Estimated by a model fitted to DFT

According to ML-HSE06, the In_Si-Sc_Si complex in Si-I (remark: shallow levels aren't counted) has a CBM-referenced depth of ε(0/-1) of 0.26 eV.
At the surrogate HSE06 level, the nearest-neighbour pair of one Mg atom in place of a host Ti atom and Ta at a site normally held by Ti in rutile TiO2 (P42/mnm) (remark: shallow levels aren't counted) shows a -1/-2 level below the conduction band minimum of 0.15 eV.
According to ML-HSE06, the 1NN complex of interstitial C with substitutional Ge on the Ga site in β-Ga2O3 (remark: shallow levels aren't counted) has a depth of the +3/+2 level below the CBM of 2.09 eV.
At the ML-HSE06 level, the K interstitial next to one As atom in place of a host O atom in monoclinic HfO2 (remark: shallow levels aren't counted) shows a +8/+6 transition level relative to the CBM (downward) of 4.94 eV.